Estimates, from a fitted model

Columns: ML-estimated Debye temperature [K]; ML-estimated hardness [GPa]; ML-estimated coefficient of thermal conductivity [W/(m K)]; ML-estimated formation enthalpy [eV/atom]
Ag3AsSe0.06S2.94 138 1.0 0.286 -0.16
barium manganese selenide (BaMn2Se3) 218 1.6 1.26 -1.38
Dy2CuS3 280 3.4 1.25 -1.87
K0.15Cs0.85I 121 0.20 0.70 -1.79
HfZnMo5 391 6.7 26.4 -0.09
Ce-Ru-Pb compound CeRuPb 189 3.6 1.82 -0.51
F26Mn2Se3 188 1.3 1.20 -1.84
titanium nickel silicide (TiNi2Si) (Fm-3m) 370 6.6 10.9 -0.66
tantalum vanadium sulfide (Ta4VS) (P6/mmm) 290 9 2.58 -0.42
CePd5As3 231 4.0 6.4 -0.72
Nb-Hf compound Nb0.93Hf0.07 255 1.6 26.9 -0.03
RbTa4Cu3O12 390 8 2.10 -2.47
BaGd0.4Y0.6Mn2O5 409 8 2.39 -2.82
Gd0.8Ta0.2 180 1.2 8.2 -0.01
MgPd1.25Sb0.25In0.75 251 5.0 38.4 -0.63
La3.95Nd0.05Mn2In0.94Ge4 250 4.3 1.24 -0.74
Al-Co-Ni-Rh compound Al1.01Co0.495Ni0.4455Rh0.0495 533 6.4 35.8 -0.62
BaB2 (barium diboride) 372 10 15.4 -0.17
NbNi2Si 297 7.4 10.0 -0.56
Ca-Yb-Mg-Bi compound Ca0.08Yb0.92Mg2Bi2 196 2.1 2.40 -0.62
LaSiAu 260 3.9 5.9 -0.86
Ni2Si0.33Ge0.67O4 608 10 6.3 -1.78
NRhTe4 202 2.7 2.53 -0.05
As3O17P4Pb2 322 3.4 1.58 -1.97
calcium strontium palladium phosphide (Ca0.21Sr0.79Pd3P) 233 4.5 16.2 -0.84
Sc2GeP 469 6.7 19.6 -1.30
CeGa2As2 274 4.6 2.97 -0.83
PdSi2 353 8 29.5 -0.33
lithium calcium germanide (Li6Ca5Ge9) 338 3.9 12.9 -0.50
Mn3RhSi 470 7.7 9.0 -0.35
gallium telluride (Ga2Te) 209 1.4 13.8 -0.27
Ag3B8Nb7 569 16 32.5 -0.58